Machine-learning estimates, not calculations

* ferroelectric orthorhombic HfO2, As substituting for O next to a vacancy on the O sublattice (AsO–VO): estimated HSE06 (remark: shallow levels aren't counted) (3+/1+) defect level above the top of the valence band 2.14 eV